Machine-learning estimates, not calculations

* 4H-SiC, Zn in place of one C atom beside a P atom occupying a C site: ML-predicted HSE06 (remark: shallow levels aren't counted) distance of the 0/-1 level below the conduction band 1.68 eV
* HfZrO4 (Pc), V_Zr-V_Zr pair, an ordered alloy: surrogate HSE06 binding energy of the pair in charge state -8 -1.36 eV
* monoclinic HfO2 (P21/c), Nb on Hf's site next to interstitial Cu: estimated HSE06 binding energy (attraction positive) for Nb_Hf(0) + Cu_i(+1) → Nb_Hf–Cu_i(+1) 0.32 eV
* wurtzite AlN (P63mc), hydrogen interstitial beside silver substituting for aluminum: estimated HSE06 (remark: shallow levels aren't counted) energy of the +1/0 transition above the valence band top 0.49 eV
* monoclinic Ga2O3, hafnium atom occupying a gallium site paired with a fluorine interstitial: surrogate HSE06 defect-pair binding energy for Hf_Ga(+1) + F_i(0) → Hf_Ga–F_i(+1) 0.42 eV
* monoclinic ZrO2 (P21/c), nearest-neighbour pair of the Ge-on-Zr substitution and the Cr interstitial: estimated HSE06 binding energy of the pair in charge state -1 1.23 eV
* InP, +2 state of S_i, zinc-blende: ML-estimated r2SCAN hopping barrier for long-range diffusion 1.27 eV
* anatase TiO2 (I41/amd), interstitial Co next to interstitial N: estimated HSE06 (remark: shallow levels aren't counted) +4/+3 charge-state transition energy above the VBM 1.93 eV